crystal  symmetry  theory  hole density of states mass [m_e]
TlInF$_4$ (thallium indium fluoride)  No. 15  ML-DFT (r2SCAN)  4.7
Pr$_4$K$_5$Si$_4$O$_{16}$F  No. 82  ML-DFT (r2SCAN)  14.9
NaCa$_2$TcN$_4$ (sodium calcium technetium nitride)  No. 31  ML-DFT (r2SCAN)  10.5
In$_2$Te$_2$S  No. 109  ML-r2SCAN+rVV10  1.51